Machine-learning estimates, not calculations

We ran ML-r²SCAN+rVV10 on GdAlO3(110) [Pnma]/GaS(0001) [P63/mmc] and found that its work of separation is 0.43 J/m².

When Os(0001) on SrO(110) (rock salt structure) is calculated with ML-r²SCAN+rVV10 (remark: this method failed a lab check: a work of adhesion's change between two substrates), the work of separation is 1.28 J/m².

We ran ML-r²SCAN+rVV10 on P63/mmc AuSn(10-10) on P63/m Si3N4(11-20) (remark: this method failed a lab check: work of separation) and found that its work of separation is 1.86 J/m².

When TbZn(110) [Pm-3m]/MgO(100) [Fm-3m] is calculated with ML-r²SCAN+rVV10 (remark: this method failed a lab check: work of separation), the work of separation is 0.88 J/m².